formula	space group	method	single-crystal elastic constant C13 [GPa]
C1 Co3 La1 Pd1	No. 191	ML-r2SCAN	98
Co1 Sb3 Th5	No. 193	ML-r²SCAN+rVV10	57